According to an ML model of a dielectric-dependent hybrid + SOC, the junction between β-Al$_{0.25}$Ga$_{1.75}$O$_3$ and β-Al$_{0.75}$In$_{0.5}$Ga$_{0.75}$O$_3$ grown on β-AlIn$_{0.25}$Ga$_{0.75}$O$_3$(010) (remark: this method failed a lab check) has a VBO (β-Al$_{0.25}$Ga$_{1.75}$O$_3$ relative to β-Al$_{0.75}$In$_{0.5}$Ga$_{0.75}$O$_3$) of -0.04 eV.
At the ML model of a dielectric-dependent hybrid + SOC level, the junction between Ba$_{0.5}$Pb$_{0.5}$TiO$_3$ and YLuO$_3$ grown on KTaO$_3$(001) (remark: this method failed a lab check) shows a VBO (Ba$_{0.5}$Pb$_{0.5}$TiO$_3$ relative to YLuO$_3$) of 0.45 eV.
According to an ML model of a dielectric-dependent hybrid + SOC, the junction between K$_{0.5}$Ag$_{0.5}$Nb$_{0.5}$Sb$_{0.5}$O$_3$ and CaHf$_{0.5}$Sn$_{0.5}$O$_3$ grown on LaScO$_3$(001) (remark: this method failed a lab check) has a VBO (K$_{0.5}$Ag$_{0.5}$Nb$_{0.5}$Sb$_{0.5}$O$_3$ relative to CaHf$_{0.5}$Sn$_{0.5}$O$_3$) of 0.64 eV.
According to an ML model of a dielectric-dependent hybrid + SOC, the junction between La$_{0.5}$Bi$_{0.5}$Al$_{0.5}$Sc$_{0.5}$O$_3$ and LaAlO$_3$ grown on BiInO$_3$(001) (remark: this method failed a lab check) has a VBO (La$_{0.5}$Bi$_{0.5}$Al$_{0.5}$Sc$_{0.5}$O$_3$ relative to LaAlO$_3$) of 0.31 eV.
At the ML model of a dielectric-dependent hybrid + SOC level, the junction between YScO$_3$ and BiGa$_{0.5}$Y$_{0.5}$O$_3$ grown on Ba$_{0.5}$Sr$_{0.5}$Sn$_{0.25}$Ge$_{0.75}$O$_3$(001) (remark: this method failed a lab check) shows a VBO (YScO$_3$ relative to BiGa$_{0.5}$Y$_{0.5}$O$_3$) of -0.91 eV.
According to an ML model of a dielectric-dependent hybrid + SOC, the junction between NaNbO$_3$ and YIn$_{0.75}$Lu$_{0.25}$O$_3$ grown on SrTi$_{0.75}$Ge$_{0.25}$O$_3$(001) (remark: this method failed a lab check) has a VBO (NaNbO$_3$ relative to YIn$_{0.75}$Lu$_{0.25}$O$_3$) of -0.47 eV.
According to an ML model of a dielectric-dependent hybrid + SOC, the junction between Sr$_{0.5}$Pb$_{0.5}$TiO$_3$ and CaZr$_{0.75}$Ti$_{0.25}$O$_3$ grown on La$_{0.5}$Y$_{0.5}$Ga$_{0.25}$Sc$_{0.75}$O$_3$(001) (remark: this method failed a lab check) has a VBO (Sr$_{0.5}$Pb$_{0.5}$TiO$_3$ relative to CaZr$_{0.75}$Ti$_{0.25}$O$_3$) of 1.39 eV.
At the ML model of a dielectric-dependent hybrid + SOC level, the La0.5Bi0.5Al0.25Sc0.75O3/BiAlxGa1−xO3 (x = 0.5) interface on a (001) LaAlO3 substrate (remark: this method failed a lab check) shows a VBO (La$_{0.5}$Bi$_{0.5}$Al$_{0.25}$Sc$_{0.75}$O$_3$ relative to BiAl$_{0.5}$Ga$_{0.5}$O$_3$) of 0.07 eV.
According to an ML model of a dielectric-dependent hybrid + SOC, the junction between β-In$_{0.5}$Ga$_{1.5}$O$_3$ and β-Al$_{0.25}$Ga$_{1.75}$O$_3$ grown on β-Al$_{0.75}$Ga$_{1.25}$O$_3$(−201) (remark: this method failed a lab check) has a VBO (β-In$_{0.5}$Ga$_{1.5}$O$_3$ relative to β-Al$_{0.25}$Ga$_{1.75}$O$_3$) of 0.39 eV.
At the ML model of a dielectric-dependent hybrid + SOC level, CaZr0.5Ge0.5O3/LaAl0.5In0.5O3 on Ba0.5Sr0.5TiO3(001) (remark: this method failed a lab check) shows a VBO (CaZr$_{0.5}$Ge$_{0.5}$O$_3$ relative to LaAl$_{0.5}$In$_{0.5}$O$_3$) of -0.39 eV.
At the ML model of a dielectric-dependent hybrid + SOC level, the junction between β-AlGaO$_3$ and β-Al$_{0.5}$In$_{0.5}$GaO$_3$ grown on β-Ga$_2$O$_3$(−201) (remark: this method failed a lab check) shows a VBO (β-AlGaO$_3$ relative to β-Al$_{0.5}$In$_{0.5}$GaO$_3$) of -0.58 eV.
According to an ML model of a dielectric-dependent hybrid + SOC, the junction between BaSnO$_3$ and Ba$_{0.5}$Sr$_{0.5}$HfO$_3$ grown on BaSnO$_3$(001) (remark: this method failed a lab check) has a VBO (BaSnO$_3$ relative to Ba$_{0.5}$Sr$_{0.5}$HfO$_3$) of -0.05 eV.
At the ML model of a dielectric-dependent hybrid + SOC level, Sr0.5Ca0.5SnO3/SrZrO3 on PbSnO3(001) (remark: this method failed a lab check) shows a VBO (Sr$_{0.5}$Ca$_{0.5}$SnO$_3$ relative to SrZrO$_3$) of -0.15 eV.
According to an ML model of a dielectric-dependent hybrid + SOC, the junction between YScO$_3$ and NaSbO$_3$ grown on NdGaO$_3$(001) (remark: this method failed a lab check) has a VBO (YScO$_3$ relative to NaSbO$_3$) of 0.91 eV.
According to an ML model of a dielectric-dependent hybrid + SOC, the junction between β-Al$_{0.5}$In$_{0.25}$Ga$_{1.25}$O$_3$ and β-AlGaO$_3$ grown on β-Al$_{0.5}$Ga$_{1.5}$O$_3$(−201) (remark: this method failed a lab check) has a VBO (β-Al$_{0.5}$In$_{0.25}$Ga$_{1.25}$O$_3$ relative to β-AlGaO$_3$) of 0.39 eV.
At the ML model of a dielectric-dependent hybrid + SOC level, the junction between Sr$_{0.5}$Pb$_{0.5}$Zr$_{0.5}$Sn$_{0.5}$O$_3$ and Ba$_{0.5}$Sr$_{0.5}$HfO$_3$ grown on KTaO$_3$(001) (remark: this method failed a lab check) shows a VBO (Sr$_{0.5}$Pb$_{0.5}$Zr$_{0.5}$Sn$_{0.5}$O$_3$ relative to Ba$_{0.5}$Sr$_{0.5}$HfO$_3$) of 1.05 eV.
According to an ML model of a dielectric-dependent hybrid + SOC, the junction between β-Al$_{0.75}$In$_{0.25}$GaO$_3$ and β-Al$_{1.25}$In$_{0.5}$Ga$_{0.25}$O$_3$ grown on β-Al$_{1.25}$Ga$_{0.75}$O$_3$(001) (remark: this method failed a lab check) has a VBO (β-Al$_{0.75}$In$_{0.25}$GaO$_3$ relative to β-Al$_{1.25}$In$_{0.5}$Ga$_{0.25}$O$_3$) of 0.02 eV.
According to an ML model of a dielectric-dependent hybrid + SOC, the junction between CaSn$_{0.5}$Ti$_{0.5}$O$_3$ and SrZr$_{0.75}$Hf$_{0.25}$O$_3$ grown on KNbO$_3$(001) (remark: this method failed a lab check) has a VBO (CaSn$_{0.5}$Ti$_{0.5}$O$_3$ relative to SrZr$_{0.75}$Hf$_{0.25}$O$_3$) of 0.10 eV.
According to an ML model of a dielectric-dependent hybrid + SOC, the junction between LaGaO$_3$ and CaSnO$_3$ grown on K$_{0.5}$Ag$_{0.5}$TaO$_3$(001) (remark: this method failed a lab check) has a VBO (LaGaO$_3$ relative to CaSnO$_3$) of 0.75 eV.
At the ML model of a dielectric-dependent hybrid + SOC level, the junction between β-In$_{0.25}$Ga$_{1.75}$O$_3$ and β-In$_{0.5}$Ga$_{1.5}$O$_3$ grown on β-Al$_{0.25}$In$_{0.5}$Ga$_{1.25}$O$_3$(010) (remark: this method failed a lab check) shows a VBO (β-In$_{0.25}$Ga$_{1.75}$O$_3$ relative to β-In$_{0.5}$Ga$_{1.5}$O$_3$) of -0.03 eV.
At the ML model of a dielectric-dependent hybrid + SOC level, the junction between β-Al$_{1.5}$In$_{0.5}$O$_3$ and β-AlIn$_{0.25}$Ga$_{0.75}$O$_3$ grown on β-Ga$_2$O$_3$(001) (remark: this method failed a lab check) shows a VBO (β-Al$_{1.5}$In$_{0.5}$O$_3$ relative to β-AlIn$_{0.25}$Ga$_{0.75}$O$_3$) of -0.13 eV.
According to an ML model of a dielectric-dependent hybrid + SOC, the junction between β-Al$_{1.25}$In$_{0.5}$Ga$_{0.25}$O$_3$ and β-Al$_{1.25}$In$_{0.25}$Ga$_{0.5}$O$_3$ grown on β-Al$_{1.5}$In$_{0.5}$O$_3$(010) (remark: this method failed a lab check) has a VBO (β-Al$_{1.25}$In$_{0.5}$Ga$_{0.25}$O$_3$ relative to β-Al$_{1.25}$In$_{0.25}$Ga$_{0.5}$O$_3$) of 0.00 eV.
According to an ML model of a dielectric-dependent hybrid + SOC, SrHfO3/KTaO3 on BaSnO3(001) (remark: this method failed a lab check) has a VBO (SrHfO$_3$ relative to KTaO$_3$) of -0.49 eV.
At the ML model of a dielectric-dependent hybrid + SOC level, PbZrO3/BiAl0.5Sc0.5O3 on SrZr0.25Sn0.75O3(001) (remark: this method failed a lab check) shows a VBO (PbZrO$_3$ relative to BiAl$_{0.5}$Sc$_{0.5}$O$_3$) of 0.31 eV.